Machine-learning estimates, not calculations

Calculations on K on Si's site next to Li on Si's site in Si2N2O (Cmc21) with surrogate HSE06 (remark: shallow levels aren't counted) yield a (+1/0) charge transition level below the CBM of 5.89 eV.
Calculations on a defect pair of a substitutional C impurity at the O site and a substitutional Zn impurity at the Zr site in baddeleyite (ZrO2) with surrogate HSE06 (remark: shallow levels aren't counted) yield a (0/-4) charge transition level below the CBM of 1.52 eV.
Calculations on a defect pair of a substitutional Be impurity at the Zr site and Cu in an interstitial position in ZrSiO4 (I4_1/amd) with ML-estimated HSE06 (remark: shallow levels aren't counted) yield a (0/-1) charge transition level below the CBM of 3.07 eV.
With surrogate HSE06, we obtain for a defect pair of a substitutional Mg impurity at the Hf site and K in an interstitial position in baddeleyite-type HfO2 (remark: shallow levels aren't counted) a (+1/-1) charge transition level below the CBM of 4.64 eV.
With estimated HSE06, we obtain for a defect pair of a substitutional Ga impurity at the Sn site and a substitutional Nb impurity at the Sn site in alpha-SnO (remark: shallow levels aren't counted) a (+1/0) charge transition level below the CBM of 0.6 eV.
With ML-predicted HSE06, we obtain for As on O's site next to C on La's site in hexagonal La2O3 (P-3m1) (remark: shallow levels aren't counted) a (+4/+2) charge transition level below the CBM of 3.05 eV.
With surrogate HSE06, we obtain for a defect pair of a substitutional Zn impurity at the Si site and a Si vacancy in quartz (SiO2) (P3_221) (remark: shallow levels aren't counted) a (-4/-6) charge transition level below the CBM of 1.61 eV.
Calculations on a defect pair of a substitutional Na impurity at the Si site and Li in an interstitial position in beta-Si3N4 with surrogate HSE06 (remark: shallow levels aren't counted) yield a (0/-1) charge transition level below the CBM of 4.35 eV.
With ML-estimated HSE06, we obtain for Re on Ga's site next to interstitial Be in wurtzite GaN (P63mc) (remark: shallow levels aren't counted) a (+1/0) charge transition level below the CBM of 0.27 eV.
Calculations on a defect pair of a substitutional F impurity at the S site and Be in an interstitial position in 2H-MoS2 with surrogate HSE06 (remark: shallow levels aren't counted) yield a (0/-1) charge transition level below the CBM of 0.06 eV.
With ML-predicted HSE06, we obtain for a defect pair of K in an interstitial position and N in an interstitial position in antiferrodistortive SrTiO3 (remark: shallow levels aren't counted) a (+1/0) charge transition level below the CBM of 1.33 eV.
Calculations on Ag on B's site next to O on N's site in h-BN (P63/mmc) with ML-estimated HSE06 (remark: shallow levels aren't counted) yield a (0/-1) charge transition level below the CBM of 3.77 eV.
With ML-estimated HSE06, we obtain for a defect pair of a substitutional Mn impurity at the Ge site and a substitutional Zr impurity at the Ge site in rutile GeO2 (P4_2/mnm) (remark: shallow levels aren't counted) a (+1/0) charge transition level below the CBM of 2.48 eV.
With ML-estimated HSE06, we obtain for a defect pair of a substitutional Mo impurity at the Hf site and a substitutional Na impurity at the Si site in hafnon (HfSiO4) (remark: shallow levels aren't counted) a (+3/+2) charge transition level below the CBM of 7.02 eV.
Calculations on a defect pair of a substitutional Zr impurity at the Al site and Cu in an interstitial position in alpha-Al2O3 (R-3c) with ML-predicted HSE06 (remark: shallow levels aren't counted) yield a (+1/0) charge transition level below the CBM of 1.89 eV.